Estimates, from a fitted model

# ML-estimated static dielectric constant; ML-estimated formation enthalpy [eV/atom]; ML-estimated bandgap [eV]; ML-estimated volume modulus [gigapascals]
barium europium tantalum oxide (Ba2EuTaO6), 36.1 -3.4 3.8 132
Ba<sub>2</sub>Cu(BrO)<sub>2</sub>, 8.9 -2.3 2.0 45.2
HoTiSbTe<sub>6</sub>, 34.7 -0.75 0.15 34.3
EuTiTa<sub>0.8</sub>Nb<sub>0.2</sub>O<sub>6</sub>, 37.4 -3.4 3.3 161
BrO4Sb2Tm, 19.4 -2.2 2.3 74
BiAsOS<sub>2</sub>, 82 -0.62 1.4 46.7
Er<sub>4</sub>Ti(SeS)<sub>4</sub>, 24.6 -2.0 0.40 67
Bi0.07Y0.93VO4, 11.9 -3.1 3.5 133
Ni<sub>0.9</sub>Co<sub>0.1</sub>Cl<sub>3.1</sub>, 5.1 -0.8 1.9 23.8
Ba<sub>9</sub>Sm<sub>2</sub>Ti<sub>12</sub>O<sub>36</sub>, 157 -3.5 3.4 129
K<sub>6</sub>SiO<sub>5</sub>, 8.4 -2.1 3.9 38.7
LaBeSiHO<sub>5</sub>, 10.9 -3.1 7.0 117
NaAs<sub>3</sub>, 13.7 -0.19 1.5 18.7
Ba<sub>3</sub>BiNb<sub>3</sub>O<sub>12</sub>, 62 -2.9 3.3 104
N<sub>0.94</sub>As<sub>0.06</sub>, 3.40 0.56 5.5 5.2
Tb<sub>0.98</sub>Gd<sub>0.02</sub>MnO<sub>3</sub>, 17.8 -3.0 1.3 172
Lu<sub>0.95</sub>Nd<sub>0.05</sub>Bi<sub>2</sub>BrO<sub>4</sub>, 22.8 -2.1 2.4 76
LaSnO<sub>3</sub>, 21.2 -2.8 2.5 114
Hg<sub>4</sub>PrB<sub>3</sub>S<sub>10</sub>, 14.4 -0.61 2.4 34.7
Zn<sub>2</sub>S<sub>3</sub>O<sub>8</sub>, 8.1 -1.5 5.1 36.1
Nd<sub>2</sub>Ti<sub>2</sub>SiO<sub>9</sub>, 24.4 -3.5 3.5 150
Ba<sub>3</sub>SmTa<sub>3</sub>O<sub>12</sub>, 31.2 -3.4 4.2 118
Be0.75Ni0.25O, 8.9 -2.6 4.3 192
Ca<sub>3</sub>MgNb<sub>2</sub>O<sub>9</sub>, 26.6 -3.2 4.0 144
calcium erbium cobalt oxide (Ca4ErCo3O10), 14.7 -2.5 1.6 144
KZrNO, 26.9 -2.2 2.9 115
K<sub>5</sub>FeF<sub>8</sub>, 6.3 -2.9 4.4 37.4
Cl<sub>2</sub>O<sub>5</sub>, 5.4 -0.03 4.5 10.7
strontium neodymium niobium oxide (Sr3NdNb3O12), 35.0 -3.3 4.2 121
CsNb<sub>2</sub>GaO<sub>7</sub>, 28.2 -2.6 3.7 85
Ba<sub>4</sub>KSb<sub>3</sub>O<sub>12</sub>, 20.9 -2.5 3.7 110
MnCo<sub>3</sub>MoAs<sub>4</sub>O<sub>14</sub>, 10.2 -1.6 2.2 64